Estimates from a network trained on simulations for known or invented materials (not calculations).

ML-r2SCAN meta-GGA run on Ti₂PbSnSi₂O₁₀ (P1̄, no. 2), point defect V_O⁰, O-rich conditions finished: E_f = 5.10 eV
ML-r2SCAN+rVV10 run on glassy Si₆₀As₄₀ (at.%) (remark: a learned potential made the glass) finished: ΔE_form = 0.06 eV per atom
ML-r2SCAN meta-GGA run on TiB (Cmcm), (010) surface finished: hydrogen adsorption energy calculated with the r²SCAN functional = -0.90 eV
ML-r2SCAN meta-GGA run on K2Cd(PO4)F (Pnma) finished: compression modulus = 56 GPa
ML-r2SCAN+rVV10 run on GaSb (gallium antimonide) (P6₃mc, no. 186), (112̄0)-oriented surface finished: ionization potential = 4.70 eV
ML-r2SCAN meta-GGA run on CdSi₇As₈Rh₂Se₇ (P4/m, no. 83), T/K = 300 finished: κL (isotopically pure) = 3.7 W/(m·K)
ML-r2SCAN meta-GGA run on Li₁₈Cd₁₁Sn₉AsHSe₃₉ (Cmc2₁, no. 36), point defect V_Cd⁰, Cd-rich conditions finished: E_f = 2.17 eV
ML-r2SCAN with hybrid band edges run on WS₂ monolayer covered by Hf₀.₈Nb₀.₂O₁.₈N₀.₂ (remark: a learned potential made the glass; this method failed a lab check) finished: conduction-band offset ΔEc (barrier for electrons) = 1.02 eV
ML-r2SCAN meta-GGA run on Ga₅Si₃N (112̄2) surface (P6₃/mcm, no. 193) finished: work function Φ = 4.43 eV
ML-r2SCAN on a learned potential's paths run on Ga₃AsN₄ (Cm, no. 8), migration of the nitrogen vacancy, ion charge: -3, path: the easiest finished: migration barrier = 2.06 eV
ML-r2SCAN meta-GGA run on LaB6 on AlGaSb2(110) finished: interface energy E_int = 1.19 J/m2
ML-r2SCAN+rVV10 with HSE06 band edges run on Mg₂Sn(110)/ScAlN₂(010) [wurtzite (10-10)] junction, lattice match 2 finished: ΔEv (Mg₂Sn relative to ScAlN₂) = 2.61 eV